Predictions of a model fitted to DFT for known or invented materials (not first-principles results)

[ML-r2SCAN meta-GGA] Ca7YCu6O12Cl4 (No. 38), (010) facet: surface energy σ = 0.72 J m⁻²
[ML-r2SCAN+rVV10] Cd2Ga4Cr3Te12 (No. 164), (01-11) facet: surface energy σ = 0.44 J m⁻²
[ML-r2SCAN+rVV10] Ta2Fe4ZnSn (P4/mmm), (112) surface: surface energy σ = 2.44 J m⁻²
[ML-r2SCAN+rVV10] CuAl3O2N2 (No. 164), (01-12) facet: surface energy σ = 1.83 J m⁻²
[ML-r2SCAN meta-GGA] Ac2Au2Pb (No. 127), (101) facet: surface energy σ = 0.81 J m⁻²
[ML-r2SCAN meta-GGA] Sc4Nb4N7 (No. 176), (0001) facet: surface energy σ = 2.70 J m⁻²
[ML-r2SCAN meta-GGA] Os4Al3B2 (P4/mmm), (100) surface: surface energy σ = 2.50 J m⁻²
[ML-r2SCAN+rVV10] La3AlSn3 (No. 8), (51-2) facet: surface energy σ = 0.93 J m⁻²